Surrogate-model predictions for materials that may not exist (not simulated directly).

Task: estimate the ML-r2SCAN meta-GGA result for Rh5Ge [Cmmm].
Answer: formation energy per atom -0.2 eV per atom

Q: What does ML-r²SCAN+rVV10 with HSE06 band edges give for a rhombohedral NaBiO$_{3}$(0001)/triclinic CaGe$_{2}$O$_{5}$(100) heterostructure?
A: The VBO (NaBiO$_{3}$ relative to CaGe$_{2}$O$_{5}$) is 0.3 eV.

Task: estimate the ML-r²SCAN+rVV10 result for glassy boron calcium aluminum oxide (B$_{0.61}$Ca$_{0.23}$Al$_{0.16}$O$_{1.385}$) (remark: a learned potential made the glass).
Answer: energy of formation from the elements -2.9 eV per atom

Q: What does ML-DFT (PBEsol) give for intermetallic Sr$_{2}$MgAl$_{6}$In (100) [I$\bar{4}$m2, No. 119]?
A: The surface energy is 0.8 J m-2.

Task: estimate the ML-r²SCAN+rVV10 result for cadmium tin arsenide (CdSnAs$_{2}$) [I$\bar{4}$2d, No. 122] (temperature: 300).
Answer: mean κ$_{lat}$ at 300 K with no phonon–isotope scattering (r2SCAN phonon BTE) 8 W m⁻¹ K⁻¹

Q: What does ML-r2SCAN meta-GGA give for Ti$_{2}$NiPtCu$_{2}$Ir$_{2}$ [P$\bar{4}$m2, No. 115]?
A: The estimated bandgap energy is 0.0 eV.

Task: estimate the ML-r2SCAN meta-GGA result for a CaPb$_{3}$ contact to N-terminated diamond(100).
Answer: interfacial energy 2.8 J m-2

Task: estimate the ML model of the study of a defect (r²SCAN, against HSE06's band edges) result for a chlorine atom occupying an oxygen lattice site in C$_{6}$H$_{11}$NO$_{2}$ [P$\bar{1}$, No. 2] (remark: further charges may be stable).
Answer: E$_{f}$(defect) at E$_{F}$ = (E$_{V}$ + E$_{C}$)/2 for the most favorable chemical potentials 2.3 eV